Estimated by a model fitted to DFT

When the niobium-silicon pair (Nb_B–Si_B) in h-boron nitride is calculated with surrogate hybrid DFT (HSE06) (remark: shallow levels aren't counted), the acceptor level (0/-) above Ev is 3.83 eV.